compound	method	mass per unit volume [g/cm3]
glassy 57.1SiO2–27.1La2O3–15.7Ta2O5 (mol%)	an ML model of a learned potential	5.23
glassy As15Se85	an ML model of a learned potential	4.13
amorphous Si61Al39 oxynitride with 27% N	an ML model of a learned potential	2.68
glassy 60Ta2O5–30Al2O3–10Sc2O3 (mol%)	an ML model of a learned potential	5.82
glassy Mg0.53Si0.47O1.26N0.14	an ML model of a learned potential	2.72
glassy Ge52Ga9S39	an ML model of a learned potential	3.94
glassy As31Si8Ge9Se41S11	an ML model of a learned potential	3.75
glassy 56.3Al2O3–31.1Y2O3–6.8La2O3–5.8SiO2 (mol%)	an ML model of a learned potential	4.01